ML-r²SCAN predicts that Cd2Be3H10Se10 (F-43m) has a mh* of 2.21 m_0. ML-r2SCANh predicts that K4Ga3Fe(SO4)8 (C2/m) has an estimated band gap of 3.43 eV. ML-r2SCAN+rVV10 gives rhombohedral RbPrSe2(0001) with an ε-GaSe(0001) overlayer (remark: this method failed a lab check) a work of separation W_sep of 0.19 J/m2. ML-r2SCAN+rVV10 predicts that a-Zr23Te77 (remark: a learned potential made the glass) has a modulus of elasticity of 24.7 GPa. ML-r²SCAN gives PdTeIn4 (Amm2) a bulk modulus B0 of 49.3 GPa. ML-r²SCAN gives the (100) surface of Rb2Pb2S5 (C2/c) an E_surf of 0.19 J/m2. ML-DD-RSH-CAM predicts that Al-site Mg in AlSr2BaO4F (I4/mcm) (remark: further charges may be stable) has an acceptor ionization energy (0/-1) of 2.18 eV. ML-r2SCAN+rVV10 gives the ZnRuLiSb(111) surface (F-43m) a workfunction of 3.48 eV. ML-r²SCAN gives the (110) surface of Tm4Mg2C (Cmmm) a workfunction of 3.24 eV. ML-HSE gives a native Ag interstitial in AgBi3O10V2 (P21/c) (remark: further charges may be stable) a charge-state transition level (+1/0) referenced to the VBM of 2.44 eV. ML-r²SCAN predicts that SnAgCo (Fddd) has a Drude plasma energy ħΩ_p of 2.79 eV. ML-r²SCAN gives Pd4Sn13AgLa (Pmm2) a formation energy from the elements of -0.27 eV atom⁻¹. ML-r2SCAN+rVV10 gives In2TlRbBr4 (P2/m) a CBM effective mass of 0.36 m_0. ML-r²SCAN gives amorphous Ta60Ba40 oxynitride with 34% N (remark: a learned potential made the glass) a static k value of 15.9. ML-r2SCAN+rVV10 gives germanium ditelluride (I4/mcm) a formation energy from the elements of 0.09 eV atom⁻¹. an ML model of a dielectric-dependent hybrid + spin-orbit coupling predicts that CaTiO3/BaTi0.5Hf0.5O3 (substrate: KTa0.75Nb0.25O3(001)) (remark: this method failed a lab check) has a valence band lineup (first layer measured from the second layer) of 0.22 eV. ML-r²SCAN gives Nd3Si2O8H (C2/c) a G-modulus of 59 GPa. ML-DD-RSH-CAM gives the S vacancy in barium trisulfide (P-1) (remark: further charges may be stable) a charge-state transition level (+1/0) referenced to the VBM of 0.37 eV. ML-r²SCAN predicts that the PdGe/InAs(100) contact has an interface energy E_int of 0.74 J/m2. ML-r2SCAN with HSE06 band edges gives TiTe on 4H-SiC(000-1) (remark: this method failed a lab check) an n-type Schottky barrier of 1.28 eV. ML-r²SCAN predicts that an amorphous SiO2/HfO2 gate stack with 50% B–50% Ho oxide dipole layer (remark: a learned potential made the glass; this method failed a lab check; the HfO2 is largely crystalline) has a ΔVth of -0.237 V. ML-r²SCAN predicts that MgEuGeS4 (Fddd) has an estimated band gap of 0.24 eV. ML-r2SCAN+rVV10 gives TcS2O8 (C2/c) a mh* of 18.1 m_0. ML-r²SCAN predicts that the (102) surface of MgTa9Co2F6 (P4/mmm) has an E_surf of 1.42 J/m2.